orthorhombic Th2RhCu2 (Cmcm, #63) / ML-DFT-r2SCAN / ΔHf: -0.43 eV atom⁻¹
tetragonal ordered Mg0.8Zn0.2O (I4/m, #87) / ML-G0W0 with spin-orbit coupling / estimated band gap Eg: 6.31 eV
trigonal Cr4Ni2WSe5S5 (P3, #143) / ML-r²SCAN+rVV10 / ΔHf: -0.72 eV atom⁻¹
Pm(0001)/Cu(111) junction / ML-r²SCAN+rVV10 (remark: this method failed a lab check) / work per unit area to separate the interface into two free surfaces: 2.90 J/m2
MgSr24Hg5Se30 (C2) / ML-HSEsol / estimated band gap Eg: 2.26 eV
trigonal CaGaGe (10-10) (P3m1, #156) / ML-DFT-r2SCAN / work function: 3.11 eV
rhombohedral Li8Y6Th3Sc3Ag4S24 (01-12) (R-3m, #166) / ML-DFT-r2SCAN / work function: 3.34 eV
InAlAs (In fraction 0.375)/InGaP (In fraction 0.75) interface on a (001) In0.875Al0.125As substrate / ML-HSE06+SOC (remark: this method failed a lab check) / valence band offset (In0.375Al0.625As relative to In0.75Ga0.25P): 0.04 eV